Surrogate-model predictions

ML-estimated HSE06 gives the Ca_Hf-Y_Hf pair in HfZrO4 in Pc (an ordered alloy) an energy lowering upon pairing, Ca_Hf(0) + Y_Hf(+1) → Ca_Hf–Y_Hf(+1) of 0.77 eV. ML-DFT (r2SCAN) gives migration of the vanadium interstitial in diamond-cubic Si (charge state -1) a migration barrier of 1.55 eV. estimated r2SCAN predicts that the +1 state of Ni on interstitial sites in Sc2O3 in Ia-3 (bixbyite) has an activation energy for migration of 1.14 eV. surrogate HSE06 gives the La_Hf-Mn_Hf complex in HfO2 in Pca21 a binding energy (positive if they attract) (La_Hf(-1) + Mn_Hf(0) → La_Hf–Mn_Hf(-1)) of 0.22 eV. ML-predicted HSE06 hybrid DFT predicts that Si on O's site next to interstitial vanadium (V, which isn't a vacancy) in rhombohedral LaAlO3 in R-3c has an association energy for (Si_O–vanadium_i)^8+ from Si_O^6+ + vanadium_i^2+ (positive = bound) of -1.12 eV. ML-predicted HSE06 gives Re migration by the interstitial mechanism in TiO2 in I41/amd (anatase, charge +2) an activation energy for migration of 1.76 eV. ML-predicted HSE06 predicts that the Al_C substitutional defect and Mg on the Si sublattice on neighbouring sites in 4H-SiC (remark: shallow levels aren't counted) has a E(-1/-2) − E_VBM of 2.17 eV. ML-predicted HSE06 predicts that a complex of As substituting for Si and an extra, interstitial Li atom in quartz (SiO2) in P3221 (remark: shallow levels aren't counted) has a 0/-2 level relative to the VBM of 7.29 eV.